ML-r²SCAN with HSE06 band edges gives BeAu on a Si (110) substrate (remark: this method failed a lab check) an electron barrier height of 0.66 eV.

ML-r²SCAN with HSE06 band edges gives NbCr₂ on an AlGaN₂ (0001) substrate (remark: this method failed a lab check) an electron barrier height of 1.30 eV.

ML-r²SCAN with HSE06 band edges predicts that Ta₃Sn on an AlGaAs₂ (110) substrate (remark: this method failed a lab check) has an electron barrier height of 0.83 eV.

ML-r²SCAN with HSE06 band edges gives VCoSi on a SiGe (100) substrate (remark: this method failed a lab check) an electron barrier height of 0.72 eV.

ML-r²SCAN with HSE06 band edges predicts that Ti₃Pt on a ZnO (0001) substrate (remark: this method failed a lab check) has an electron barrier height of -0.62 eV.

ML-r²SCAN with HSE06 band edges gives Hf₂Au on a β-Ga₂O₃ (010) substrate (remark: this method failed a lab check) an electron barrier height of 0.06 eV.

ML-r²SCAN with HSE06 band edges predicts that Ti₃SiC₂ on a SiGe (110) substrate (remark: this method failed a lab check) has an electron barrier height of 0.62 eV.

ML-r²SCAN with HSE06 band edges gives Pd₂Si on an AlGaAs₂ (001) substrate (remark: this method failed a lab check) an electron barrier height of 1.03 eV.

ML-r²SCAN with HSE06 band edges predicts that Y₃Ge₅ on a diamond (100) substrate (remark: this method failed a lab check) has an electron barrier height of 4.40 eV.

ML-r²SCAN with HSE06 band edges gives ZrOs on a β-Ga₂O₃ (100) substrate (remark: this method failed a lab check) an electron barrier height of 0.10 eV.

ML-r²SCAN with HSE06 band edges predicts that TiH2 on Si(111) (remark: this method failed a lab check) has an electron barrier height of 0.29 eV.

ML-r²SCAN with HSE06 band edges predicts that Cu₂Sb on an InGaP₂ (110) substrate (remark: this method failed a lab check) has an electron barrier height of 0.93 eV.

ML-r²SCAN with HSE06 band edges predicts that Co2Si on Si(001), with segregated As (remark: this method failed a lab check) has an electron barrier height of 0.46 eV.

ML-r²SCAN with HSE06 band edges predicts that NbH₂ on an AlGaAs₂ (001) substrate (remark: this method failed a lab check) has an electron barrier height of 0.83 eV.

ML-r²SCAN with HSE06 band edges predicts that VPt3 on c-BN(001) (remark: this method failed a lab check) has an electron barrier height of 3.43 eV.

ML-r²SCAN with HSE06 band edges predicts that IrSn on an AlGaN₂ (10-10) substrate (remark: this method failed a lab check) has an electron barrier height of 2.21 eV.

ML-r²SCAN with HSE06 band edges predicts that Sc₅Pb₃ on a Si (100) substrate, with C segregated at the interface (remark: this method failed a lab check) has an electron barrier height of 0.17 eV.

ML-r²SCAN with HSE06 band edges predicts that La₂Ni₃ on a β-Ga₂O₃ (100) substrate (remark: this method failed a lab check) has an electron barrier height of 0.04 eV.

ML-r²SCAN with HSE06 band edges gives CrB on a GaP (100) substrate (remark: this method failed a lab check) an electron barrier height of 1.14 eV.

ML-r²SCAN with HSE06 band edges predicts that Y₅Sn₃ on a Ge (100) substrate (remark: this method failed a lab check) has an electron barrier height of 0.30 eV.

ML-r²SCAN with HSE06 band edges gives CoAl on an α-Ga₂O₃ (0001) substrate (remark: this method failed a lab check) an electron barrier height of -0.03 eV.

ML-r²SCAN with HSE06 band edges gives Os on a 6H-SiC (0001) substrate (remark: this method failed a lab check) an electron barrier height of 1.89 eV.

ML-r²SCAN with HSE06 band edges gives V₃Pt on an AlN (000-1) substrate (remark: this method failed a lab check) an electron barrier height of 2.28 eV.

ML-r²SCAN with HSE06 band edges gives La₂Ni₃ on a Si (100) substrate, with In segregated at the interface (remark: this method failed a lab check) an electron barrier height of 0.36 eV.